Neural-network predictions for known or invented materials (not simulated directly)

Task: estimate the ML-HSE result for KRbTeSeS3 (P-1, triclinic).
Answer: estimated band-gap energy 2.17 eV

Q: What does ML-HSE give for Ca2MoZrO6 (Pm-3n, cubic)?
A: The estimated band-gap energy is 1.12 eV.

Task: estimate the ML-HSE result for SnCrSrS3 (Cmcm).
Answer: estimated band-gap energy 0.00 eV

Q: What does ML-HSE give for Y2InSi2 (Pbam)?
A: The estimated band-gap energy is 0.00 eV.

Q: What does ML-HSE give for La2Ti3O9 (P63/m, hexagonal)?
A: The estimated band-gap energy is 5.01 eV.

Q: What does ML-DD-RSH-CAM with spin-orbit coupling give for Rb2TlBr5 (R-3)?
A: The estimated band-gap energy is 3.38 eV.

Q: What does ML-HSE give for BaCu3Ti4O12 (Im-3, cubic)?
A: The estimated band-gap energy is 3.12 eV.

Task: estimate the ML-HSE result for LaY2GaO6 (Ibca, orthorhombic).
Answer: estimated band-gap energy 4.56 eV

Q: What does ML-HSE give for KPBrF3 (P-1, triclinic)?
A: The estimated band-gap energy is 5.39 eV.

Q: What does ML-HSE give for CaMgGeAs2 (Cmc21, orthorhombic)?
A: The estimated band-gap energy is 0.84 eV.

Q: What does ML-HSE give for CsSiSe3 (R-3)?
A: The estimated band-gap energy is 2.53 eV.

Task: estimate the ML-HSE result for Y10Ta3Mn3Ni4Te16 (Pmm2).
Answer: estimated band-gap energy 0.00 eV

Q: What does ML-HSE give for radium iodide (RaI2) (Pnnm, orthorhombic)?
A: The estimated band-gap energy is 4.54 eV.

Task: estimate the ML-HSE result for Be2GeS4 (Pmn21, orthorhombic).
Answer: estimated band-gap energy 3.08 eV

Task: estimate the ML-HSE result for Sm24C2O35 (P-1, triclinic) (remark: 4f levels left out).
Answer: estimated band-gap energy 4.49 eV

Task: estimate the ML-HSE result for Ba2Bi2CuTi3O12 (C2, monoclinic).
Answer: estimated band-gap energy 3.25 eV